formula & space group & method & compression modulus [GPa] \\
\hline
Sb₄As₂₁Se₁₀ & Pbcm & ML-r²SCAN+D4 & 20.7 \\
Hf3ZrTi4Zn4Si12 & P-4m2 & ML-r²SCAN & 135 \\